Estimates for ideal, clean interfaces

Cmcm ScGe(001) on Cmcm HfTe5(021) was studied in estimated r2SCAN+rVV10, where its ideal work of separation equals 1.27 J/m2.
Within estimated r2SCAN+rVV10, Os(0001) on Ni2B(101) (CuAl2 structure) (remark: this method has passed no lab check, and failed one on pairs that react) is found to have an ideal work of separation of 5.16 J/m2.
Within estimated r2SCAN+rVV10, trigonal NiTe2(0001) deposited on orthorhombic YSi(111) is found to have an ideal work of separation of 1.3 J/m2.
fcc Cu(100) deposited on CsCl-type SmRh(111) was studied in estimated r2SCAN+rVV10, where its ideal work of separation equals 3.11 J/m2.
Within estimated r2SCAN+rVV10, I4/mcm CoSn2(110) on Fm-3m ZrN(100) is found to have an ideal work of separation of 1.41 J/m2.
Within estimated r2SCAN+rVV10, cubic FeCo(110) deposited on cubic CuI(110) (remark: this method failed a lab check: work of separation) is found to have an ideal work of separation of 1.53 J/m2.
Pb(001) bonded to Sr-terminated SrZrO3(010) (orthorhombic perovskite type) was studied in estimated r2SCAN+rVV10 (remark: this method failed a lab check: a work of adhesion's change between two substrates), where its ideal work of separation equals 0.62 J/m2.
α-Li3N(10-10) deposited on cubic LaN(100) was studied in estimated r2SCAN+rVV10, where its ideal work of separation equals 1.34 J/m2.
Within estimated r2SCAN+rVV10, Pm-3m RuAl(100) on I4/m Ti5Te4(100) is found to have an ideal work of separation of 3.25 J/m2.
cubic Co2MnGa(111) deposited on tetragonal MoSi2(110) was studied in estimated r2SCAN+rVV10, where its ideal work of separation equals 4.25 J/m2.
palmierite-type Ba3P2O8(0001) deposited on tetragonal Bi2OS2(001) was studied in estimated r2SCAN+rVV10, where its ideal work of separation equals 0.34 J/m2.
Pm-3n Nb3Au(100) on Pm-3m NdHg(100) was studied in estimated r2SCAN+rVV10, where its ideal work of separation equals 3.17 J/m2.